cubic Co1 Mn1 Pt1 Sn1 [F-43m]
functional: ML-DFT-r2SCAN
resistivity ρ at 300 K: 9.7 uOhm cm

rhombohedral In1 Rh4 Ti3 [R-3m]
functional: ML-DFT-r2SCAN
resistivity ρ at 300 K: 121 uOhm cm

Li3Zn5Ga5Cu5Ni9 [Cm]
functional: ML-DFT-r2SCAN
resistivity ρ at 300 K: 9.9 uOhm cm

trigonal In4 Mo1 Ru3 Ti2 [P3]
functional: ML-DFT-r2SCAN
resistivity ρ at 300 K: 56 uOhm cm